Surrogate-model predictions

crystal & theory & work of separation [J/m²] \\
\hline
cubic ScS(100) deposited on cubic LaZn(100) & ML-estimated r2SCAN+rVV10 & 1.6 \\
orthorhombic K₂Se₃(110) deposited on orthorhombic MgGeN₂(100) & ML-estimated r2SCAN+rVV10 & 0.7 \\